Values estimated by a neural network for known or invented materials (not calculations).

lorándite TlAsS2 (001)/monoclinic Ga2Se3 (010) was studied in ML-r2SCAN+rVV10, where its shortest distance across equals 2.37 Å.

Fm-3m Xe(110) on Pm-3m LuMg(100) was studied in ML-r2SCAN+rVV10, where its shortest distance across equals 3.60 Å.